Rough figures, taken from calculations and perturbed at random

Compound, Space group, Case, Functional, Remark, Result
α-quartz SiO2, -, nearest-neighbor pair of a magnesium atom occupying a silicon site and carbon in place of one silicon atom, approximate HSE06, the host may rearrange around C_Si–Mg_Si(+1); C_Si–Mg_Si can rearrange into a lower defect, thermodynamic +1/0 level above the valence band 1.3 eV
polar orthorhombic HfO2, Pca21, Mg on Hf's site next to Si on Hf's site, approximate HSE06, -, binding energy when E_F lies at mid-gap 0.69 eV
cubic BN, -, C atom occupying a N site next to the N vacancy, approximate HSE06, C_N–v_N can rearrange into a lower defect, ε(-1/-2) − E_V 5.36 eV
4H-SiC, -, chlorine in place of one carbon atom next to a carbon vacancy, approximate HSE06, Cl_C–v_C(0) has rearranged away from the named sites; Cl_C–v_C(-1) has rearranged away from the named sites, depth of the 0/-1 level below the CBM 0.26 eV
wurtzite GaN, P63mc, one Ca atom in place of a host Ga atom with Mg at a site normally held by Ga as its nearest neighbour, approximate HSE06, -, E_B (neutral) 0.97 eV
"Hf0.5Zr0.5O2 in hafnia's polar orthorhombic form, with Hf and Zr in alternate (001) planes", -, "interstitial Ti atom carrying total charge +2, unpaired electrons: 2", approximate r2SCAN, "r2SCAN's barrier changed by +0.37 eV from the smaller supercell to the larger, so it may not be converged in the cell's size; If the spin changes on the way, to 0 unpaired electrons, the barrier in r2SCAN could be as low as 2.49 eV; If the spin changes on the way, to 0 unpaired electrons, the barrier in HSE06 could be as low as 2.69 eV", kinetic barrier to long-range diffusion (along [1 0 0]) 3 eV
diamond cubic Si, Fd-3m, 1NN complex of In occupying one Si site with a single Te atom replacing Si, approximate HSE06, -, neutral binding energy 1.2 eV
monoclinic ZrO2, P21/c, Al_Zr substitution paired with a Ge_Zr substitution, approximate HSE06, the host may rearrange around Al_Zr–Ge_Zr(+2); the host may rearrange around Al_Zr(+1), binding energy (positive if they attract) (Al_Zr(+1) + Ge_Zr(+1) → Al_Zr–Ge_Zr(+2)) 0.7 eV
alpha-Al2O3, R-3c, C-on-O substitution and La substituting for Al on neighbouring sites, approximate HSE06, -, binding energy when E_F lies at mid-gap 0.46 eV